Rough figures, taken from calculations and perturbed at random

approximate HSE06 gives a complex of substitutional Zr on the In site and a H interstitial defect in bixbyite In2O3 a binding energy Eb for Zr_In[+] + H_i[+] ⇌ (Zr_In–H_i)[2+] (positive if bound) of -0.08 eV.
approximate HSE06 gives a complex of substitutional O on the N site and a H interstitial defect in BN in F-43m a binding energy Eb for EF at the CBM (positive if bound) of 1.76 eV.